## Sm2SiO5(21-2) surface (space group P21/c), from the bulk band edges
ML-r²SCAN results
remark: 4f levels left out
ionization potential (IP): 6.71 eV

## lithium aluminum iron oxide LiAl2Fe5O10 (space group Pnnm), (010) face, from the bulk band edges
ML-r²SCAN+U results
ionization potential (IP): 5.11 eV

## FrBF4(001) surface (space group Pnma), from the bulk band edges
ML-HSE results
ionization potential (IP): 10.03 eV

## scandium bismuth selenide Sc4Bi2Se9 (space group P21/m), (001) face, from the bulk band edges
ML-HSE results
ionization potential (IP): 5.53 eV

## strontium nickel oxide Sr5NiO6 (space group P1), (011) face, from the bulk band edges
ML-HSE results
ionization potential (IP): 4.28 eV

## strontium yttrium manganese sulfide SrYMnS4 (space group P-1), (10-2) face, from the bulk band edges
ML-HSE results
ionization potential (IP): 5.61 eV

## Sr2TeO4 (space group C2/m), (201) surface, from the bulk band edges
ML-r²SCAN results
ionization potential (IP): 4.23 eV

## SrSiN2 (space group Cmce), (041) surface, from the bulk band edges
ML-HSE results
ionization potential (IP): 4.28 eV

## magnesium iridium fluoride MgIrF6 (space group R-3), (0001) face, from the bulk band edges
ML-HSE results
ionization potential (IP): 9.80 eV

## calcium technetium sulfide Ca2Tc6S11 (space group R-3c), (10-11) face, from the bulk band edges
ML-HSE results
ionization potential (IP): 5.04 eV

## Be2NiO3 (space group P-3m1), (10-11) surface, from the bulk band edges
ML-r²SCAN results
ionization potential (IP): 5.75 eV

## yttrium gold oxide Y3AuO6 (space group Cmmm), (010) face, from the bulk band edges
ML-HSE results
ionization potential (IP): 7.14 eV

## strontium magnesium nitride SrMg2N2 (space group P-3m1), (0001) face, from the bulk band edges
ML-HSE results
ionization potential (IP): 3.60 eV

## C9H14N2O6(10-1) surface (space group P21), from the bulk band edges
ML-HSE results
ionization potential (IP): 6.81 eV

## ZrSe2S(001) surface (space group P21/m), from the bulk band edges
ML-HSE results
ionization potential (IP): 6.12 eV

## orthorhombic inverse perovskite Sr3SiO(010) surface, from the bulk band edges
ML-r²SCAN results
ionization potential (IP): 1.99 eV

## Sc4Al7GaN12 (space group P-1), (10-2) surface, from the bulk band edges
ML-r²SCAN results
ionization potential (IP): 4.86 eV

## SbAsTe3(31-1) surface (space group C2/m), from the bulk band edges
ML-HSE results
ionization potential (IP): 4.79 eV

## cesium copper sulfide CsCuS2 (space group Cmcm), (100) face, from the bulk band edges
ML-r²SCAN results
ionization potential (IP): 4.23 eV

## gallium aluminum phosphide GaAlP2 (space group I-42d), (110) face, from the bulk band edges
ML-HSE results
ionization potential (IP): 6.00 eV

## potassium yttrium copper selenide K2Y4Cu4Se9 (space group C2/m), (001) face, from the bulk band edges
ML-r²SCAN results
ionization potential (IP): 4.50 eV

## zirconium nitride Zr3N4 (space group I-43d), (100) face, from the bulk band edges
ML-r²SCAN results
ionization potential (IP): 3.48 eV

## C4H16As2N2O8(210) surface (space group P21/c), from the bulk band edges
ML-r²SCAN results
ionization potential (IP): 7.12 eV

## Mn9As2Pt7Se6O7(1-10) surface (space group P-1), from the bulk band edges
ML-HSE results
ionization potential (IP): 5.26 eV

## PtGeSe4(100) surface (space group C2/m), from the bulk band edges
ML-HSE results
ionization potential (IP): 5.84 eV

## InSbO4(112) surface (space group Cmcm), from the bulk band edges
ML-r²SCAN results
ionization potential (IP): 7.77 eV

## GaAsO4 (space group I41/amd), (110) surface, from the bulk band edges
ML-HSE results
ionization potential (IP): 9.83 eV

## nickel vanadium oxide Ni2V2O7 (space group C2/m), (30-2) face, from the bulk band edges
ML-r²SCAN+U results
ionization potential (IP): 7.90 eV

## ZrPbCN4(105) surface (space group P4/mmm), from the bulk band edges
ML-r²SCAN+rVV10 results
ionization potential (IP): 5.07 eV

## Mg2AlBi2SbO9(111) surface (space group Fm-3m), from the bulk band edges
ML-r²SCAN results
ionization potential (IP): 5.86 eV

## magnesium sulfide MgS (space group Fm-3m), (210) face, from the bulk band edges
ML-HSE results
ionization potential (IP): 6.07 eV

## zinc nickel oxide ZnNi2O3 (space group Immm), (010) face, from the bulk band edges
ML-r²SCAN+U results
ionization potential (IP): 5.14 eV